AlSBr (P21/c) was studied in ML-r2SCAN+rVV10, quasi-harmonic to first order, where its mean linear thermal expansion coefficient at room temperature from r2SCAN equals 22.5 ppm/°C. CuSrLa2O2F6 (P4mm) was studied in ML-r2SCAN, quasi-harmonic to first order, where its mean linear thermal expansion coefficient at room temperature from r2SCAN equals 15.7 ppm/°C. BaRaF4 (No. 21) was studied in ML-r2SCAN, quasi-harmonic to first order, where its mean linear thermal expansion coefficient at room temperature from r2SCAN equals 18.5 ppm/°C. Y11N9Ru4 (Cmmm) was studied in ML-r2SCAN, quasi-harmonic to first order, where its mean linear thermal expansion coefficient at room temperature from r2SCAN equals 7.6 ppm/°C. Within ML-r2SCAN, quasi-harmonic to first order, YGaTeO6 (No. 163) is found to have a mean linear thermal expansion coefficient at room temperature from r2SCAN of 4.9 ppm/°C. Within ML-r2SCAN, quasi-harmonic to first order, magnesium pyrovanadate (Mg2V2O7) (No. 42) is found to have a mean linear thermal expansion coefficient at room temperature from r2SCAN of 7.3 ppm/°C. Zr11NbSnBi2Sb3 (C2/m) was studied in ML-r2SCAN, quasi-harmonic to first order, where its mean linear thermal expansion coefficient at room temperature from r2SCAN equals 9.0 ppm/°C. Hg2Nb2O7 (C2/c) was studied in ML-r2SCAN, quasi-harmonic to first order, where its mean linear thermal expansion coefficient at room temperature from r2SCAN equals 4.5 ppm/°C. FeNi4Ir3 (No. 229) was studied in ML-r2SCAN, quasi-harmonic to first order, where its mean linear thermal expansion coefficient at room temperature from r2SCAN equals 9.1 ppm/°C. Sr4CdCu2GeSe3O4 (No. 8) was studied in ML-r2SCAN+rVV10, quasi-harmonic to first order, where its mean linear thermal expansion coefficient at room temperature from r2SCAN equals 13.6 ppm/°C. TiSbTe4 (Cm) was studied in ML-r2SCAN+rVV10, quasi-harmonic to first order, where its mean linear thermal expansion coefficient at room temperature from r2SCAN equals 15.3 ppm/°C. V2Fe3P3Pd25 (No. 129) was studied in ML-r2SCAN, quasi-harmonic to first order, where its mean linear thermal expansion coefficient at room temperature from r2SCAN equals 12.3 ppm/°C. NiSiTe (No. 62) was studied in ML-r2SCAN, quasi-harmonic to first order, where its mean linear thermal expansion coefficient at room temperature from r2SCAN equals 12.2 ppm/°C. Within ML-r2SCAN, quasi-harmonic to first order, Na12Hf2TiAg6O15 (P-1) is found to have a mean linear thermal expansion coefficient at room temperature from r2SCAN of 14.3 ppm/°C. Li2PbMoO6 (No. 10) was studied in ML-r2SCAN, quasi-harmonic to first order, where its mean linear thermal expansion coefficient at room temperature from r2SCAN equals 17.3 ppm/°C. Within ML-DFT (r2SCAN), Sn7PoO16 (No. 143) is found to have an average linear thermal expansion coefficient at room temperature of 5.8 ppm/°C. Ca2SbCrO6 (No. 20) was studied in ML-r2SCAN+U, where its average linear thermal expansion coefficient at room temperature equals 8.1 ppm/°C. Ni4Se3S3O20 (No. 15) was studied in ML-DFT (r2SCAN), where its average linear thermal expansion coefficient at room temperature equals 11.0 ppm/°C. SrTi3N4 (No. 82) was studied in ML-r2SCAN, quasi-harmonic to first order, where its mean linear thermal expansion coefficient at room temperature from r2SCAN equals 5.9 ppm/°C. Within ML-r2SCAN, quasi-harmonic to first order, IrGaO3 (No. 160) is found to have a mean linear thermal expansion coefficient at room temperature from r2SCAN of 4.4 ppm/°C. Within ML-r2SCAN, quasi-harmonic to first order, Nb5O9 (No. 2) is found to have a mean linear thermal expansion coefficient at room temperature from r2SCAN of 4.1 ppm/°C. V12As7 (No. 174) was studied in ML-DFT (r2SCAN), where its average linear thermal expansion coefficient at room temperature equals 10.6 ppm/°C. Within ML-DFT (r2SCAN), Ba12Zr9W2O36 (No. 187) is found to have an average linear thermal expansion coefficient at room temperature of 9.0 ppm/°C. Ba3Mg2Cd3Te4S4 (No. 160) was studied in ML-r2SCAN+rVV10, quasi-harmonic to first order, where its mean linear thermal expansion coefficient at room temperature from r2SCAN equals 9.4 ppm/°C.